ML estimates for real and hypothetical materials (not simulated directly)

With ML-r²SCAN+U, we obtain for Na<sub>8</sub>Co<sub>9</sub>Ag<sub>4</sub>P<sub>3</sub>O<sub>24</sub> in R-3m an effective mass of holes of 5.1 m0.
With ML-r²SCAN+rVV10, we obtain for K<sub>3</sub>AgTe<sub>2</sub> in R-3c an effective mass of holes of 4.9 m0.